Estimates, from a fitted model

compound | ML-estimated formation enthalpy [eV/at.]
Pmmn FeIO = -1.05
Er0.4Gd0.6H1.5 = -0.68
Au2FeNi = 0.01
LiFeI4 = -0.68
Zn2CO4 = -1.74
Ce3Sc11 = -0.10
NiPd3 = -0.04
BaCu(CO3)2 = -1.91